Estimates, from a fitted model

For each compound: ML-estimated polycrystalline shear modulus [GPa]; ML-estimated volume per atom [Å³]; ML-estimated coefficient of thermal conductivity [W/(m K)]; ML-estimated characteristic Debye temperature [K]; ML-estimated formation enthalpy [eV/atom]
Mn0.3Ti0.7C0.98 (Fm-3m) = 182 9.81 24.8 891 -0.72
Rb3Li2Cl5 = 9.5 28.0 1.04 211 -2.2
Ta4Si0.268C2.412 (R-3m) = 152 12.90 21.2 434 -0.67
CaSe6V2 = 16.1 23.1 1.61 200 -0.9
B6CeCo2 = 143 9.28 17.9 695 -0.52
AlFe2Ta = 149 12.90 19.2 519 -0.37
K2TiO3 = 23.7 16.61 2.32 368 -2.7
O4Cu = 19.3 12.23 5.4 313 -0.12
Li0.97Na0.03Br = 15.8 21.1 1.38 257 -1.8
AlMn3Ti = 77 13.62 12.5 489 -0.33
MoFeP2 = 130 13.03 21.8 572 -0.60
Ag5As4Ca3PSr2 = 36.3 22.3 1.20 250 -0.8
S0.87Fe1.13Zn11 = 43.0 15.18 14.2 306 -0.15
FeSiTe3 = 16.9 26.9 1.88 187 -0.23
Ba2RuIrO6 = 48.3 13.56 2.04 314 -2.0
Mn2.43Fe0.47Ca0.12Al1.95Pr0.03Si3O12 = 97 9.86 4.23 725 -2.9
Na0.99Ag0.01Br (Fm-3m, no. 225) = 11.3 26.8 2.36 218 -1.9
B2IrMn2 = 111 9.95 14.5 433 -0.38
Al3Cl20I3Mn = 5.4 28.9 0.89 154 -1.1
CrGe2 = 85 14.39 3.87 467 -0.04
AlMoPd = 80 14.79 17.7 377 -0.43
B2Mn2O = 120 8.66 16.0 678 -1.0
CaF3Na = 31.9 13.81 3.66 465 -3.7
HfAlNi4 = 80 12.75 11.7 383 -0.53